Estimates, from a fitted model

Each compound, then its ML-estimated lattice constant a [Å]
LiPt1.37Rh0.63S4 (Fd-3m) | 9.63
SrAlSi3 (I4mm) | 4.362
Ta0.335Nb0.335Hf0.11Zr0.11Ti0.1012Ce0.0088 (Im-3m) | 3.634
Au0.144Yb0.006Cu0.15Te0.7 (Pm-3m) | 5.116
MgB1.91C0.09 (P6/mmm) | 3.138
CaO2 (P42/nmc) | 3.682
Mn2SeS (P4mm) | 4.378
Yb0.784Er0.1764Dy0.0196Y0.02VO4 (I41/amd) | 7.63